# Predictions of a model fitted to DFT

Calculations on P21/m TiS3(001) on C2/c CaAl4O7(100) with ML-r²SCAN+rVV10 with HSE06 band edges yield a valence band offset of TiS3 with respect to CaAl4O7 of 1.08 eV. With ML-r²SCAN+rVV10, we obtain for C12H8O10As2Zr2 [P-1] a modulus of elasticity in shear of 10.2 GPa. With ML-r²SCAN+rVV10, we obtain for amorphous In28Ge33Sb6Se33 (remark: a learned potential made the glass) a density ρ of 5.60 g/cm3. Calculations on Ti2ZrOs3 [P-3m1, no. 164] with ML-r²SCAN yield a predicted band gap of 0.00 eV. Calculations on Ca5LaMgScAg2Au2 [I4/mmm, no. 139] with ML-r²SCAN yield a Drude plasma frequency of 3.23 eV. Calculations on the (131) Ca3LaNi13 surface [Cmce, no. 64] with ML-PBEsol yield a work function Φ of 3.56 eV. With ML-r²SCAN, we obtain for the (10-110) Hf4TaC5 surface [R-3m, no. 166] a work function Φ of 3.78 eV. Calculations on substitutional dysprosium on the calcium site in CaSc2TiO6 [R3, no. 146] with ML-DD-RSH-CAM (remark: further charges may be stable; 4f levels left out) yield a (0/-1) charge transition level above the VBM of 5.57 eV. Calculations on a film of Pm-3m HfRu(111) on Cm ScAl3N4(010) [wurtzite (11-20)] with ML-r²SCAN+rVV10 (remark: this method failed a lab check) yield a work of separation of 2.64 J m⁻². With ML-HSE06, we obtain for InGa3C6N12 [P42/nmc, no. 137] a predicted band gap of 3.85 eV. With ML-HSE06 + spin-orbit coupling, we obtain for the InP/AlAs0.5625Sb0.4375 interface, (110) orientation, at the in-plane lattice constant of InP (remark: this method failed a lab check) a conduction band offset of AlAs0.5625Sb0.4375 with respect to InP of 0.57 eV. With ML-r²SCAN+U, we obtain for Hf15WO32 [Pm, no. 6] a predicted band gap of 2.26 eV. With ML-r²SCAN, we obtain for Y2RuIrZn [Imm2] a bulk elastic modulus of 121 GPa. With ML-HSE06 + spin-orbit coupling, we obtain for the Zn0.875Mg0.125Se0.625Te0.375/In0.6875Al0.3125As0.5P0.5 interface, (001) orientation, at the in-plane lattice constant of ZnS0.25Te0.75 (remark: this method failed a lab check) a valence band offset of Zn0.875Mg0.125Se0.625Te0.375 with respect to In0.6875Al0.3125As0.5P0.5 of -0.15 eV. With ML-r²SCAN+rVV10, we obtain for a film of I-42d CuGaS2(101) on Pnma P2O5(100) (remark: this method failed a lab check) a work of separation of 0.17 J m⁻². With ML-r²SCAN, we obtain for the (201) Ru2MoSi surface [P4/mmm, no. 123] a specific surface energy of 2.59 J m⁻².